# Learned estimates of DFT results for possibly hypothetical materials (not simulated directly)

Calculations on P21/c Co2Al9(101) on P63/mmc InGaO3(0001) with ML-r2SCAN+rVV10 (remark: this method failed a lab check) yield a work of separation of 2.5 J/m².

Calculations on bcc Li(110)/orthorhombic SrHfO3(010) with ML-r2SCAN+rVV10 (remark: this method failed a lab check) yield a work of separation of 1.3 J/m².

Calculations on monoclinic SrBi2O4(100)/hexagonal C(0001), fit 2 with ML-r2SCAN+rVV10 (remark: this method failed a lab check) yield a work of separation of 0.3 J/m².

With ML-r2SCAN+rVV10, we obtain for fluorite ThO2(110)/trirutile MgSb2O6(001), fit 2 (remark: this method failed a lab check) a work of separation of 1.9 J/m².

Calculations on P-31c Ti3O(0001) on Fm-3m Cu(110), fit 3 with ML-r2SCAN+rVV10 (remark: this method failed a lab check) yield a work of separation of 4.1 J/m².

With ML-r2SCAN+rVV10, we obtain for hexagonal Hf2S(0001)/tetragonal Mo2B(101) (remark: this method failed a lab check) a work of separation of 4.8 J/m².

With ML-r2SCAN+rVV10, we obtain for tetragonal ScVO4(100)/orthorhombic GeAsSe(001) (remark: this method failed a lab check) a work of separation of 0.3 J/m².

With ML-r2SCAN+rVV10, we obtain for hexagonal Nb3Se4(10-10)/trigonal La2O3(0001) (remark: this method failed a lab check) a work of separation of 1.2 J/m².